{"compound": "Ag2CdGeTe2S2", "space_group": "C2", "system": "S-site Au, Δμ at the growth limit of lowest defect ΔHf", "method": "ML-r2SCAN+rVV10 with HSE06 band edges", "remark": "further charges may be stable", "defect formation enthalpy with the Fermi energy at midgap [eV]": 1.30}
{"compound": "Y3SbO3", "space_group": "C2/m", "system": "O-site Cl, Δμ at the growth limit of lowest defect ΔHf", "method": "ML-r2SCAN with HSE06 band edges", "remark": "further charges may be stable", "defect formation enthalpy with the Fermi energy at midgap [eV]": 1.32}